SrBaAl2Si2N6 in P1, triclinic, T = 300 K by ML-r²SCAN → lattice thermal diffusivity 5.0 mm²/s
In0.3125Al0.6875As0.3125P0.6875/Al0.5Ga0.5As0.5625P0.4375 on GaAs(001) by ML-HSE06+SOC → estimated first layer's gap 2.05 eV
NbAs(103) (I4_1md) on top of Cu15Si4(110) (I-43d) by ML-r2SCAN+rVV10 → contact potential 0.42 eV
Ba3Mn2V4O14F2 in C2/m by ML-r2SCAN+U → Debye temperature 355 K
B2Mg2GeO7 in P2_1, monoclinic by ML-r2SCAN shifted to the HSE06 gap → birefringence at long wavelengths 0.038
Y2Fe3Pd15 in I422, tetragonal by ML-r²SCAN → elastic constant (C66) 71.0 GPa
Lu2Ti2O7(110) (Fd-3m) on top of Co2Si(001) (Pnma) by ML-r2SCAN+rVV10 → shortest distance across 1.73 Å
CrBi in Fm-3m, cubic by ML-r2SCAN+rVV10 → colour CIELAB (L*) 74.8
RbAlCr4S8 in F-43m, cubic by ML-r²SCAN → magnetisation 0.058 T
Ge3TeSe2 in P3m1, trigonal, substitutional F on the Te site, defect formation energy minimized over growth conditions by ML-r2SCAN+rVV10 with HSE06 band edges (remark: further charges may be stable) → formation energy with Fermi level at valence band top (charge -1) 1.80 eV
SrTe6Mo4O23 in P312, trigonal by ML-r²SCAN → vibrational free energy (100 K) 64.0 meV/atom
Th3HfBi5 in P6_3/mcm, hexagonal by ML-r2SCAN+rVV10 → estimated band gap with spin-orbit coupling 0.00 eV